Surrogate-model predictions

4H-SiC in P63mc, Ga on Si's site next to Se on Si's site by estimated hybrid DFT (HSE06) -> binding energy of the complex (positive means attraction) for neutral pair from neutral constituents 2.53 eV
Al2O3 in R-3c, Te migration by the vacancy mechanism, corundum, on O's site, paired with a vacancy of O, charge 0 by estimated hybrid DFT (HSE06) -> migration barrier 4.76 eV
monoclinic ZrO₂ in P2₁/c, defect pair of B replacing Zr and Ca replacing Zr by ML-estimated hybrid DFT (HSE06) (remark: shallow levels aren't counted) -> ε(0/-1) − Ev 1.01 eV
HfZrO₄ in Pc, defect pair of La replacing Zr and W replacing Zr, chemically ordered alloy by estimated hybrid DFT (HSE06) -> binding energy of the complex (positive means attraction) for Fermi level at the host's own trapped hole's level -0.03 eV
rutile TiO₂, diffusion of the Ta(Ti)-V(Ti) complex, triply negative by surrogate DFT (r2SCAN) -> migration barrier 2.45 eV
InGaZnO₄ in P2/m, defect pair of Se replacing O and a Zn-site vacancy, chemically ordered alloy by ML-hybrid DFT (HSE06) -> binding energy of the complex (positive means attraction) for (Se(O)-V(Zn))[0] from Se(O)[0] + V(Zn)[0] 2.97 eV
monoclinic Ga₂O₃, defect pair of Cu in an interstitial position and Li in an interstitial position by surrogate hybrid DFT (HSE06) (remark: shallow levels aren't counted) -> ε(+2/0) − Ev 3.66 eV
zinc-blende GaAs, diffusion of the Mn(Ga)-V(Ga) complex, singly positive by ML-DFT (r2SCAN) -> migration barrier 2.19 eV
diamond cubic Si in Fd-3m, defect pair of a substitutional Se impurity and Co in an interstitial position by estimated hybrid DFT (HSE06) -> binding energy of the complex (positive means attraction) for (Se(Si)-Coᵢ)[+2] from Se(Si)[+1] + Coᵢ[+1] -0.22 eV
cuprite Cu₂O, interstitial Cr diffusion, doubly positive by ML-hybrid DFT (HSE06) -> migration barrier 0.66 eV
m-HfO₂, defect pair of La replacing Hf and Ni in an interstitial position by estimated hybrid DFT (HSE06) (remark: shallow levels aren't counted) -> ε(+1/0) − Ev 2.5 eV
wurtzite AlN in P6₃mc, defect pair of Be replacing Al and Mo replacing Al by estimated hybrid DFT (HSE06) (remark: shallow levels aren't counted) -> Ec − ε(0/-1) 1.72 eV
beta-Si3N4 in P63/m, Li on Si's site next to Ti on Si's site by estimated hybrid DFT (HSE06) -> binding energy of the complex (positive means attraction) for (Li(Si)-Ti(Si))[-3] from Li(Si)[-3] + Ti(Si)[0] 0.46 eV
diamond-cubic C, interstitial Cr diffusion, net charge 0 by estimated hybrid DFT (HSE06) -> migration barrier 2.3 eV
hexagonal La2O3 in P-3m1, Re on La's site next to a vacancy of La by surrogate hybrid DFT (HSE06) (remark: shallow levels aren't counted) -> ε(+1/0) − Ev 2.14 eV
2H-WSe₂ in P6₃/mmc, defect pair of La replacing W and Zn replacing W by ML-predicted hybrid DFT (HSE06) (remark: shallow levels aren't counted) -> ε(-2/-3) − Ev 1.19 eV